compound	symmetry	theory	remark	result
LaAl0.5Sc0.5O3/LaSc0.75In0.25O3 on SrTiO3(001)	-	an ML model of a dielectric-dependent hybrid + spin-orbit coupling	this method failed a lab check	electron barrier from the first layer into the second 0.16 eV
(213)-oriented YScIn surface	I4mm	an ML model of the study of adsorption in HSE06 (starting from r2SCAN's structures)	-	adsorption energy of H by HSE06 -1.17 eV
PtIn2/O-terminated diamond(001) Schottky junction	-	ML-r²SCAN	-	interface energy -1.48 J/m²
(100)-oriented Rb4SeS5 surface	Pmc21	ML-r2SCAN+rVV10	-	surface energy 0.33 J/m2